Wherever a method is named below, the value is a machine-learned estimate of what it would give, not a calculation or measurement. Some random noise has been added.

The estimated r2SCAN prediction for the interface segregation energy (referenced to the dopant inside the semiconductor, negative if the best interface site attracts it) of Mo at an interstitial site where Pt2Si meets Si(111) (remark: an idealized interface) is -2.67 eV.
Density functional theory with estimated r2SCAN puts the dopant segregation energy (positive if the dopant prefers the semiconductor interior to every interface site) for the S_i defect in the interfacial region of Ca5Ge3/SiGe(001) (remark: an idealized interface) at -4.6 eV.
Property: interface segregation energy (lowest-energy interface site minus semiconductor bulk site); system: Na at an interstitial site at the interface of Ti3Ir on Si(110) (remark: an idealized interface); estimated r2SCAN value: -1.0 eV.
With the estimated r2SCAN functional, the interface segregation energy for a single Au interstitial in the interfacial region of YH2/Si(001) (remark: an idealized interface) works out to -1.82 eV.
Going by estimated r2SCAN, the interface segregation energy (lowest-energy interface site minus semiconductor bulk site) for the amorphous PrYO3/Ge(001) interface with the S-on-Ge substitution (remark: an idealized interface; a learned potential made the glass) should be -3.6 eV.
As for one Na atom in an interstitial position at the buried interface of amorphous Ho2Si2O7-covered Si(001) (remark: an idealized interface; a learned potential made the glass), the segregation energy (best interface site versus semiconductor bulk, negative values favour pile-up) with estimated r2SCAN comes out at -4.2 eV.
